ML-HSE06 + spin-orbit coupling predicts that the In0.5Ga0.5Sb/In0.375Al0.625Sb interface, pseudomorphic on InP(001) (remark: this method failed a lab check) has a barrier height for holes going from In0.5Ga0.5Sb to In0.375Al0.625Sb of 0.32 eV.
ML-HSE06 + spin-orbit coupling gives the In0.1875Al0.8125Sb/In0.4375Al0.5625As interface, pseudomorphic on GaAs(001) (remark: this method failed a lab check) a barrier height for holes going from In0.1875Al0.8125Sb to In0.4375Al0.5625As of 1.05 eV.
ML-HSE06 + spin-orbit coupling predicts that the gallium antimonide/cadmium selenide interface, pseudomorphic on GaSb(001) (remark: this method failed a lab check) has a barrier height for holes going from GaSb to CdSe of 1.42 eV.
ML-HSE06 + spin-orbit coupling predicts that the MgS0.9375Te0.0625/AlAs0.125P0.875 interface, pseudomorphic on GaAs(110) (remark: this method failed a lab check) has a barrier height for holes going from MgS0.9375Te0.0625 to AlAs0.125P0.875 of -1.19 eV.
ML-HSE06 + spin-orbit coupling predicts that GaAs0.625P0.375/AlAs on Si0.5Ge0.5(001) (remark: this method failed a lab check) has a barrier height for holes going from GaAs0.625P0.375 to AlAs of 0.38 eV.
ML-HSE06 + spin-orbit coupling predicts that In0.375Ga0.625As/AlAs on GaAs(001) (remark: this method failed a lab check) has a barrier height for holes going from In0.375Ga0.625As to AlAs of 0.72 eV.
ML-HSE06 + spin-orbit coupling predicts that the Cd0.625Mg0.375S/gallium arsenide interface, pseudomorphic on Si0.75Ge0.25(001) (remark: this method failed a lab check) has a barrier height for holes going from Cd0.625Mg0.375S to GaAs of -1.75 eV.
ML-HSE06 + spin-orbit coupling predicts that CdSe/In0.625Ga0.375As0.625Sb0.375 on GaSb(110) (remark: this method failed a lab check) has a barrier height for holes going from CdSe to In0.625Ga0.375As0.625Sb0.375 of -1.17 eV.